Estimates for ideal, clean interfaces

At the ML-r2SCAN+rVV10 level, P6₃/mmc samarium(0001) on I4̄2d zinc tin antimonide (101) (remark: this method failed a lab check: work of separation) shows a work of separation per unit area of 1.95 J/m2.

At the ML-r2SCAN+rVV10 level, C2/m NbTe2(10-1) on P-3m1 CaMg2Bi2(10-11) (remark: this method failed a lab check: work of separation) shows a work of separation per unit area of 0.32 J/m2.

At the ML-r2SCAN+rVV10 level, Cmcm Zr₃AlN(001) on Pm3̄m neodymium hexaboride (111) shows a work of separation per unit area of 2.49 J/m2.

At the ML-r2SCAN+rVV10 level, palladium(001) in contact with cobalt monosilicide (110) (remark: this method has passed no lab check, and failed one on pairs that react) shows an interface separation energy of 3.92 J/m2.